Every entry in this file is a machine-learned estimate of what the listed functional would return, not a calculated or measured result. Some random noise has been added.

This section concerns Fe substituting for Ge as a nearest neighbour of Zr substituting for Si in SiGe, whose binding energy (separated minus paired, all defects neutral) in estimated HSE06 is 1.44 eV.
Our estimated HSE06 estimate of the binding energy (energy released when two neutral defects form a neutral pair) for the nearest-neighbour configuration of the N interstitial and substitutional Ba on the Si site in SiGe is about 1.48 eV.
When a single BeV defect in silicon after capturing Cu at an interstitial site is treated with estimated HSE06, the interstitial detachment energy (cost of moving the added interstitial far from the cluster, all species neutral) is about 3.23 eV.
Here the interstitial trapping energy for silicon containing a single Cr interstitial attached to a dopant-vacancy complex of composition SnV (remark: all defects neutral) is given by estimated HSE06 as 2.4 eV.
The estimated HSE06 prediction for the binding energy (energy released when two neutral defects form a neutral pair) of SiGe (F-43m) containing the Li_Ge substitutional defect and Cu substituting for Si as nearest neighbours is 1.6 eV.
The binding energy (energy released when two neutral defects form a neutral pair) for interstitial N and Se on the Si sublattice in adjacent positions in the SiGe lattice, according to estimated HSE06, is 0.9 eV.
The estimated HSE06 functional places the neutral-interstitial binding energy for the defect in Si made by adding an extra N atom between lattice sites to the vacancy-dopant cluster N4V at 1.6 eV.
For one Ag atom in an interstitial position added to the dopant-decorated vacancy SeV in germanium, the neutral-interstitial binding energy at the estimated HSE06 level of theory is about 3.8 eV.
Method: estimated HSE06; property: pair binding energy (neutral charge states, negative if unbound); structure: the nearest-neighbour pair of substitutional Re and a substitutional Mg atom in silicon; value: 1.0 eV.
As for the nearest-neighbour pair of the Ta_Ge substitutional defect and Mn occupying one Si site in SiGe (F-43m), the pair binding strength (energy by which the neutral pair lies below its separate neutral constituents) with estimated HSE06 comes out at about 2.59 eV.
For the defect-pair binding energy (all species neutral, positive for attraction) of the first-neighbour pair formed by an extra Au atom between lattice sites and an extra W atom between lattice sites in Si (Fd-3m), estimated HSE06 yields 0.7 eV.
In the case of B at an interstitial site attached to a single Sb2V defect in Si (Fd-3m) (remark: all defects neutral), the incremental interstitial binding energy from estimated HSE06 is 6.2 eV.
The estimated HSE06 prediction for the attachment energy (one extra neutral interstitial joining a neutral cluster, positive if bound) of an extra H atom between lattice sites bound to a vacancy decorated with two Ga on adjacent substitutional sites in silicon is 2.6 eV.
